Surrogate-model predictions

estimated HSE06 predicts that In on Hf's site next to a vacancy of Hf in monoclinic HfO2 (space group P21/c) has an E_b for neutral defects (positive means attraction) of 0.8 eV.